Values estimated by a neural network for materials that may not exist:

| formula | space group | system | functional | remark | result |
|---|---|---|---|---|---|
| Li3AlBi2 | No. 72 | - | ML-vdW-DF-cx | - | predicted electronic band gap 0.00 eV |
| NiPt3Ge4 | Pm | - | ML-DFT-r2SCAN | - | Drude plasma energy ħΩ_p 4.33 eV |
| Pd12ZnAl3 | No. 123 | - | ML-DFT-r2SCAN | - | Drude plasma energy ħΩ_p 4.68 eV |
| ThZr2N4 | Cmcm | - | ML-DFT-r2SCAN | - | elastic shear modulus 117 GPa |
| Rb2BaCr2O8 (01-12) surface | No. 166 | from the bulk band edges | ML-DFT-r2SCAN | - | ionization potential 6.73 eV |
| Ag3Sb contact on AlN (10-10) | - | - | ML-r2SCAN with HSE06 band edges | this method failed a lab check | Schottky barrier to the conduction band 2.98 eV |
| CoGe3 (1 1 2) surface | No. 142 | - | ML-DFT-r2SCAN | - | work function Φ 4.51 eV |
| Y2Ru3Ga | R-3m | - | ML-DFT-r2SCAN | - | incompressibility 149 GPa |
| Ti3Fe2Ga3 | No. 189 | - | ML-DFT-r2SCAN | - | Drude plasma energy ħΩ_p 3.31 eV |
| double-layer AlTe | - | - | ML-r2SCAN+rVV10 | this method failed a lab check | work of separation 0.215 J/m^2 |
| Zn0.1875Cd0.8125Se/AlAs0.0625P0.9375 on InP(001) | - | - | ML-HSE06 with spin–orbit coupling | this method failed a lab check | conduction band discontinuity ΔEc (positive if higher in AlAs0.0625P0.9375) 0.36 eV |
| Os (0001)–C (001) (diamond type) interface | - | - | ML-r2SCAN+rVV10 with HSE06 band edges | - | Schottky barrier to the conduction band 4.48 eV |